Surrogate-model predictions

Compound	Theory	Remark	Work of separation [J/m²]
Fm-3m DyH2(111) on P-3m1 SiTe2(0001)	ML-estimated r2SCAN+rVV10	-	1.68
Ni2In3(0001)/Sn2S3(101) interface	ML-estimated r2SCAN+rVV10	this method failed a lab check: work of separation	0.75
Fm-3m VN(100) on I41/a CaZnF4(001)	ML-estimated r2SCAN+rVV10	this method failed a lab check: work of separation	0.8
HoTl(111)/Fe3C(010) interface	ML-estimated r2SCAN+rVV10	-	3.09
NiAs(10-10)/PtS(101) interface	ML-estimated r2SCAN+rVV10	this method failed a lab check: work of separation	1.2
CoPt(101)/BeO(11-20) interface	ML-estimated r2SCAN+rVV10	this method failed a lab check: work of separation	0.7
Fm-3m ThSe(100) on Fm-3m TiC(100)	ML-estimated r2SCAN+rVV10	-	1.67
MgAg(100)/HoTl(110) interface	ML-estimated r2SCAN+rVV10	-	1.86
Pm-3m NdCd(110) on Fm-3m Co2FeAl(100)	ML-estimated r2SCAN+rVV10	-	3.18
CoAl(110) on CaSnO3(001) (orthorhombic perovskite structure)	ML-estimated r2SCAN+rVV10	this method failed a lab check: a work of adhesion's change between two substrates	2.38
Fe3Al(110)/Pt2Si(101) interface	ML-estimated r2SCAN+rVV10	-	3.32
Ti2O(0001)/ZnFe2O4(111) interface	ML-estimated r2SCAN+rVV10	this method failed a lab check: work of separation	3.99
LiI(100)/Ba2HfS4(001) interface	ML-estimated r2SCAN+rVV10	-	0.44
Sb2Te3(0001)/CuInTe2(110) interface	ML-estimated r2SCAN+rVV10	-	0.19
NbRh3(100)/Hf(0001) interface	ML-estimated r2SCAN+rVV10	-	5.93
VN(100)/HfSiS(001) interface	ML-estimated r2SCAN+rVV10	-	0.61